# Predictions of a model fitted to DFT for real and hypothetical materials (not first-principles results)

1. Mn1 Pt5 Sn1 in P4/mmm: ML-r²SCAN shear modulus 69 GPa
2. AgIn2PSe2 in R-3: ML-r²SCANh energy of formation -0.48 eV per atom
3. Cs3 F7 Zr1 in Cm: ML-r²SCAN hole mass 21.9 m_e
4. non-crystalline Ta<sub>43</sub>As<sub>42</sub>Ge<sub>15</sub>: ML-r²SCAN with HSE06's shift (remark: a learned potential made the glass; this method failed a lab check) estimated Tauc gap 2.20 eV
5. BaHf<sub>x</sub>Ge<sub>1−x</sub>O<sub>3</sub> (x = 0.75)–Ca<sub>x</sub>Pb<sub>1−x</sub>HfO<sub>3</sub> (x = 0.5) heterointerface on a (001) BaHf<sub>0.75</sub>Ge<sub>0.25</sub>O<sub>3</sub> substrate: an ML model of a dielectric-dependent hybrid + SOC (remark: this method failed a lab check) electron barrier from the first layer into the second -0.17 eV
6. Pa-3 PdSb2(110) on Im-3 IrP3(110): ML-r²SCAN+rVV10 (remark: this method failed a lab check) work of separation 1.96 J/m²
7. Fm-3m Pt(111)/C2/c BiVO<sub>4</sub>(010) junction: ML-r²SCAN+rVV10 (remark: this method failed a lab check) work of separation 1.10 J/m²
8. Ir2Sn3 in P-3m1: ML-r²SCAN bulk modulus 145 GPa